ML-r2SCAN + SOC gives monoclinic C10H16BrN3 [Cc] a bandgap (r2SCAN, SOC included) of 3.78 eV.
ML-r²SCAN gives tetragonal Ir5Pt4Au [P4/mmm] a reflectance at 633 nm of 77.1 %.
ML-r2SCAN+rVV10 with HSE06 band edges predicts that cubic zinc sulfide (111)A/Ca2AsI (0001) has a CBM of ZnS relative to Ca2AsI of -0.24 eV.
ML-r2SCAN+rVV10 and r2SCAN gives monoclinic Sr4In6As5P3 [P2_1/m] a wavenumber of the most intense infrared band of 236 1/cm.
ML-r2SCAN + SOC gives triclinic Mg8ZnHg7S16 [P1] a hole-band spin splitting of 1.73 meV.
ML-r²SCAN gives cubic TiNbMnGe [F-43m] a binding energy per atom relative to free atoms (SOC included) of 4.75 eV atom⁻¹.
ML-r²SCAN gives orthorhombic Ni2CuIn [Pmmn] an absorption cross section per unit volume of a small sphere in water from 400 to 700 nm of 22.2 μm²/μm³.
ML-r2SCAN+U shifted to the HSE06 gap predicts that monoclinic Cs2TaW3O12 [C2] has an α_dir(589 nm) of 2.8 per μm.
ML-r2SCAN+rVV10 shifted to the HSE06 gap gives triclinic C11H6ClSnO4S [P-1] an estimated absorption onset relative to the band gap of 0.061 eV.
ML-r2SCAN+rVV10 predicts that monoclinic Bi3InS6 [P2_1/m] has an estimated direct-gap volume deformation potential a_V of -0.48 eV.
ML-r²SCAN gives monoclinic Cs3AuO2 [P2_1/c] a refractive index of 1.91.
ML-r2SCAN+rVV10 shifted to the HSE06 gap predicts that orthorhombic RbMgAuSe2 [Cmme] has an estimated absorption onset relative to the band gap of 0.321 eV.